A fitted model's guesses for possibly hypothetical materials (not simulated directly).

With ML-HSE06 + SOC, we obtain for an In0.5Ga0.5Sb/In0.375Al0.3125Ga0.3125As heterostructure on InAs(110) (remark: this method failed a lab check) a VBM of In0.5Ga0.5Sb relative to In0.375Al0.3125Ga0.3125As of 0.82 eV.
With ML-HSE06 + SOC, we obtain for a Zn0.0625Mg0.9375S0.4375Se0.5625/InP heterostructure on In0.875Al0.125As(001) (remark: this method failed a lab check) a VBM of Zn0.0625Mg0.9375S0.4375Se0.5625 relative to InP of -1.36 eV.
With ML-HSE06 + SOC, we obtain for a GaAs0.3125Sb0.6875/AlAs0.0625Sb0.9375 heterostructure on InAs(001) (remark: this method failed a lab check) a VBM of GaAs0.3125Sb0.6875 relative to AlAs0.0625Sb0.9375 of 0.40 eV.
With ML-HSE06 + SOC, we obtain for a CdSe/CdS0.25Se0.6875Te0.0625 heterostructure on ZnTe(001) (remark: this method failed a lab check) a VBM of CdSe relative to CdS0.25Se0.6875Te0.0625 of -0.02 eV.
Calculations on GaAs/GaAs0.5625P0.4375 on InP(001) with ML-HSE06 + SOC (remark: this method failed a lab check) yield a VBM of GaAs relative to GaAs0.5625P0.4375 of 0.08 eV.
With ML-HSE06 + SOC, we obtain for In0.1875Ga0.8125As0.6875Sb0.3125/In0.25Ga0.75As0.75Sb0.25 on InP(001) (remark: this method failed a lab check) a VBM of In0.1875Ga0.8125As0.6875Sb0.3125 relative to In0.25Ga0.75As0.75Sb0.25 of 0.05 eV.
With ML-HSE06 + SOC, we obtain for a Hg0.25Zn0.75Se/Zn0.75Mg0.25S0.375Se0.5625Te0.0625 heterostructure on ZnSe(001) (remark: this method failed a lab check) a VBM of Hg0.25Zn0.75Se relative to Zn0.75Mg0.25S0.375Se0.5625Te0.0625 of 0.41 eV.
With ML-HSE06 + SOC, we obtain for an InP/Hg0.4375Zn0.5625S0.125Te0.875 heterostructure on Zn0.5625Mg0.4375Te(001) (remark: this method failed a lab check) a VBM of InP relative to Hg0.4375Zn0.5625S0.125Te0.875 of -0.26 eV.